Learned estimates of DFT results:

When ZrZnV2O8 (10-1) [C2/m] is calculated with ML-r2SCAN, the ionization potential is 8.1 eV.
When MgAl2GeN4 (010) [Pmn21] is calculated with ML-r²SCAN+rVV10, the ionization potential is 5.4 eV.
When the (001) surface of LiAl2SbS2 [I-4m2] is calculated with ML-r2SCAN, the ionization potential is 4.0 eV.
We ran ML-r²SCAN+rVV10 on the (0001) surface of Na2CdTeS [P3m1] and found that its ionization potential is 3.4 eV.